Estimated by a model fitted to DFT

We ran ML-HSE06 on a single Se atom replacing O as a nearest neighbour of one W atom in place of a host Hf atom in monoclinic HfO2 (remark: shallow levels aren't counted) and found that its transition level below conduction band (0/-1) is 1.13 eV.
We ran estimated HSE06 on substitutional Cl on the O site paired with Si occupying one Sn site at nearest-neighbour distance in tetragonal rutile SnO2 (remark: shallow levels aren't counted) and found that its ε(+2/+1) measured down from the conduction band edge is 2.62 eV.
We ran ML-predicted HSE06 on the nearest-neighbour configuration of a single Hf atom replacing Al and substitutional P on the Al site in wurtzite AlN (remark: shallow levels aren't counted) and found that its distance of the +3/+1 level below the conduction band is 2.55 eV.